AlSb0.0625As0.9375/GaAs heterojunction, pseudomorphic on In0.875Al0.125P(001) by ML-HSE06 + SOC → estimated energy gap of the first layer 1.6 eV
Ge/InP on GaAs(110) by ML-HSE06 + SOC → estimated energy gap of the first layer 0.7 eV
Zn0.625Cd0.375Te/Zn0.75Cd0.25Te on InSb(001) by ML-HSE06 + SOC → estimated energy gap of the first layer 1.1 eV
Ga0.9375In0.0625Sb/Ga0.75In0.25Sb heterojunction, pseudomorphic on InAs(001) by ML-HSE06 + SOC → estimated energy gap of the first layer 0.52 eV
Al0.6875In0.3125As/InAs0.5P0.25Sb0.25 heterojunction, pseudomorphic on GaAs(001) by ML-HSE06 + SOC → estimated energy gap of the first layer 1.8 eV
BeS/In0.9375Ga0.0625As0.1875P0.8125 on GaAs(001) by ML-HSE06 + SOC → estimated energy gap of the first layer 2.8 eV
InAs/In0.125Al0.5625Ga0.3125P heterojunction, pseudomorphic on ZnSe(001) by ML-HSE06 + SOC → estimated energy gap of the first layer 0.34 eV
Cd0.3125Zn0.6875S/In0.125Al0.0625Ga0.8125As0.3125P0.6875 heterojunction, pseudomorphic on GaAs(110) by ML-HSE06 + SOC → estimated energy gap of the first layer 2.5 eV
Al0.9375Ga0.0625P/In0.5Ga0.5As0.375P0.625 on GaAs(001) by ML-HSE06 + SOC → estimated energy gap of the first layer 1.9 eV
GaAs0.125P0.875/Al0.25Ga0.75As on Ge(110) by ML-HSE06 + SOC → estimated energy gap of the first layer 1.7 eV
In0.125Ga0.875As0.0625Sb0.9375/In0.5625Al0.4375As0.4375Sb0.5625 heterojunction, pseudomorphic on MgTe(001) by ML-HSE06 + SOC → estimated energy gap of the first layer 0.16 eV
GaAs/AlSb0.3125As0.6875 heterojunction, pseudomorphic on GaAs(001) by ML-HSE06 + SOC → estimated energy gap of the first layer 1.3 eV